# Output of a DFT surrogate for possibly hypothetical materials (not simulated directly)

| compound | space group | theory | average linear thermal expansion coefficient at 300 K [ppm/°C] |
|---|---|---|---|
| Al8SbAs7 | F-43m | ML-r2SCAN | 5 |